Within ML-RPBE, the (1 1 2) BaAuGa3 surface [I4mm] is found to have a RPBE adsorption energy of O of -0.63 eV.
The (1 0 0) face of Sb2O5 (antimony pentoxide) [I-4] was studied in ML-RPBE, where its RPBE adsorption energy of H equals -1.39 eV.
the (0 1 0) YPdIn2 surface [Cmcm] was studied in ML-RPBE, where its RPBE adsorption energy of H equals 0.04 eV.
Within ML-r2SCAN, the (1 3 0) GeNiAg surface [Cmcm] is found to have a *CO adsorption energy ΔE from r2SCAN of -1.42 eV.
Within ML-RPBE, the (1 1 0) Mg3Cr2Ni3F18 surface [P-421m] is found to have a RPBE adsorption energy of OOH of 3.72 eV.
Within ML-r2SCAN, the (11-20) Ca2PdAl surface [R3m] is found to have a *OOH adsorption energy ΔE from r2SCAN of 1.24 eV.
Within ML-RPBE, the (0 1 0) CaAl surface [Cmcm] is found to have a RPBE adsorption energy of N of -1.13 eV.
Within ML-RPBE, the (11-23) Gd4AsSe3 surface [R-3m] is found to have a RPBE adsorption energy of H of -0.03 eV.
the (1 0 0) cubic zirconium molybdate surface [P213] was studied in an ML model of the study of adsorption in HSE06 (starting from r2SCAN's structures), where its ΔE_ads(H2O) at the HSE06 level equals -1.22 eV.
the (1 1 1) NbTi3 surface [Pm-3m] was studied in ML-r2SCAN, where its *H2O adsorption energy ΔE from r2SCAN equals -1.06 eV.
Within an ML model of the study of adsorption in HSE06+D4 (starting from r2SCAN's structures), the (201) surface of Lu2Be2In [P4/mbm] is found to have a N* adsorption energy ΔE_ads (hybrid DFT, HSE06+D4) of -2.55 eV.
the (1 1 4) Mg3Pd4As surface [I4/mmm] was studied in an ML model of the study of adsorption in HSE06+D4 (starting from r2SCAN's structures), where its energy of adsorption of CO from the D4-corrected HSE06 hybrid functional equals -1.09 eV.
the (1 1 2) RhIr3 surface [I4/mmm] was studied in an ML model of the study of adsorption in HSE06 (starting from r2SCAN's structures), where its energy of hydrogen adsorption with the Heyd–Scuseria–Ernzerhof (HSE06) functional equals -0.61 eV.
the (2 1 1) Mn2Pt surface [I4/mcm] was studied in ML-BEEF-vdW, on RPBE's structures, where its energy of adsorption E_ad of hydrogen at the BEEF-vdW level equals -0.38 eV.
Within ML-RPBE, the (0 0 1) ScZr2In surface [I4/mmm] is found to have a RPBE adsorption energy of CH3 of 0.13 eV.
Within ML-RPBE, the (1 0 0) CaGaFeO4 surface [Pnma] is found to have a RPBE adsorption energy of HCOO of -1.09 eV.